Machine-learning estimates, not calculations

Within ML-r2SCAN+rVV10, trivanadium silicide (100) on a calcium selenide (100) substrate (remark: this method failed a lab check: work of separation) is found to have an interfacial work of separation of 1 J m⁻². Within ML-r2SCAN+rVV10, titanium aluminide (101) bonded to vanadium carbide (110) (remark: this method has passed no lab check, and failed one on pairs that react) is found to have an interfacial work of separation of 4.8 J m⁻². Within ML-r2SCAN+rVV10, zirconium monogermanide (001) on a samarium oxysulfide (0001) substrate (remark: this method failed a lab check: work of separation) is found to have an interfacial work of separation of 1.6 J m⁻². NiAl(110) on Y2SiO5(001) (X2 oxyorthosilicate structure) was studied in ML-r2SCAN+rVV10 (remark: this method failed a lab check: a work of adhesion's change between two substrates), where its interfacial work of separation equals 1.1 J m⁻². Zr9S2(001) on a lanthanum phosphide (100) substrate was studied in ML-r2SCAN+rVV10 (remark: this method failed a lab check: work of separation), where its interfacial work of separation equals 1.9 J m⁻². Within ML-r2SCAN+rVV10, Gd2BiO2(001) on a xenon difluoride (101) substrate (remark: this method failed a lab check: work of separation) is found to have an interfacial work of separation of 6.2 J m⁻². RbNdSe2(0001) on a gallium antimonide (111)A substrate was studied in ML-r2SCAN+rVV10, where its interfacial work of separation equals 0.3 J m⁻². Within ML-r2SCAN+rVV10, trimolybdenum silicide (110) on a copper aluminum ditelluride (110) substrate (remark: this method failed a lab check: work of separation) is found to have an interfacial work of separation of 2.4 J m⁻².